Within ML-r2SCAN+rVV10, amorphous (SnO2)0.856(In2O3)0.07(ZnO)0.075 (remark: a learned potential made the glass) is found to have a ΔE_form of -1.74 eV/atom.

Within ML-r2SCAN meta-GGA, amorphous W28Fe41B20Ti11 (remark: a learned potential made the glass) is found to have a ΔE_form of 0.07 eV/atom.

amorphous (HfO2)0.74(Al2O3)0.156(ZrO2)0.104 was studied in ML-r2SCAN+rVV10 (remark: a learned potential made the glass), where its ΔE_form equals -3.61 eV/atom.

Within ML-r2SCAN+rVV10, amorphous Sb8Te75Se17 (remark: a learned potential made the glass) is found to have a ΔE_form of 0.08 eV/atom.